# A fitted model's guesses (not simulated directly)

Task: estimate the ML-HSE06 result for Ge$_{29}$As$_{7}$Ga$_{8}$Se$_{50}$S$_{6}$ glass (remark: a learned potential made the glass).
Answer: predicted electronic band gap ignoring tail states 2.11 eV

Q: What does ML-r2SCAN+rVV10 give for the Li$_{2}$O(111) (Fm$\bar{3}$m)/BaPdS$_{2}$(110) (Cmcm) interface (remark: this method failed a lab check)?
A: The work of separation is 0.43 J m-2.